BaHf<sub>x</sub>Ti<sub>1−x</sub>O<sub>3</sub> (x = 0.25)/Ba<sub>0.5</sub>Sr<sub>0.5</sub>Zr<sub>0.75</sub>Sn<sub>0.25</sub>O<sub>3</sub> heterojunction (substrate: SrZrO<sub>3</sub>(001)) / an ML model of a dielectric-dependent hybrid + SOC (remark: this method failed a lab check) / conduction band offset E<sub>c</sub>(Ba<sub>0.5</sub>Sr<sub>0.5</sub>Zr<sub>0.75</sub>Sn<sub>0.25</sub>O<sub>3</sub>) − E<sub>c</sub>(BaHf<sub>0.25</sub>Ti<sub>0.75</sub>O<sub>3</sub>) 2.06 eV
thallium hexafluorosilicate in Pmn2<sub>1</sub>, no. 31 / ML-r2SCAN meta-GGA / effective mass (holes) 2.46 m_e
titanium hafnium gallium carbide (Ti<sub>2</sub>Hf<sub>2</sub>GaC<sub>3</sub>) in P6<sub>3</sub>/mmc, no. 194, neutral Ga vacancy (V<sub>Ga</sub>), under gallium-rich conditions / ML-r2SCAN meta-GGA / ΔE<sub>f</sub> 2.76 eV
Ca<sub>4</sub>Ge<sub>4</sub>O<sub>11</sub> in P1, no. 1, O vacancy (V<sub>O</sub>) / ML-DD-RSH-CAM (remark: further charges may be stable) / ε(+1/0) − E<sub>v</sub> 1.54 eV
barium disulfide in C2/c, no. 15, S-site As (As<sub>S</sub>) / ML-r2SCAN+rVV10 with HSE06 band edges (remark: further charges may be stable) / ε(0/−1) − E<sub>v</sub> 1.54 eV
Ca<sub>2</sub>Zr<sub>2</sub>In<sub>17</sub>Ga<sub>2</sub>Co in Amm2, no. 38 / ML-r2SCAN meta-GGA / ħω_p 3.66 eV
sodium aluminum arsenide (Na<sub>6</sub>AlAs<sub>3</sub>) in P6<sub>3</sub>/m, no. 176 / ML-r2SCAN+rVV10 (remark: without LO-TO splitting) / highest optical phonon frequency at Γ 388 1/cm
yttrium indium telluride (Y<sub>5</sub>InTe<sub>5</sub>) in C2/m, no. 12, (010) facet / ML-r2SCAN+rVV10 / E<sub>vac</sub> − E<sub>F</sub> 3.80 eV
P63/mmc MnAs(10-10) on F-43m ScPtSb(110) / ML-r2SCAN+rVV10 with HSE06 band edges (remark: this method failed a lab check) / Φ<sub>Bn</sub> 0.85 eV
Cu24As7S32At in Cm / ML-r2SCAN meta-GGA / ΔE<sub>f</sub> -0.25 eV/atom
Nb<sub>3</sub>Ge (100)/Ru (0001) / ML-r2SCAN+rVV10 (remark: this method failed a lab check) / work of separation 4.70 J m-2
LaC9 in P-62m, C and La on each other's sites, charge: 0 / ML-r2SCAN meta-GGA / defect formation energy E<sub>form</sub> of a closely spaced antisite pair 9.86 eV
HfRuSr in P-62m / ML-r2SCAN meta-GGA / ħω_p 2.49 eV
potassium scandium chloride (K<sub>3</sub>ScCl<sub>6</sub>) in P2<sub>1</sub>/c, no. 14, interstitial Cl (Cl<sub>i</sub>) / ML-DD-RSH-CAM (remark: further charges may be stable) / ε(0/−1) − E<sub>v</sub> 3.58 eV
GaGeCN in R3m, no. 160, neutral N vacancy (V<sub>N</sub>), under nitrogen-rich conditions / ML-r2SCAN meta-GGA / ΔE<sub>f</sub> 3.53 eV
HfNi2Si2 on GaAs(110) / ML-r2SCAN with HSE06 band edges (remark: this method failed a lab check) / Φ<sub>Bn</sub> 0.59 eV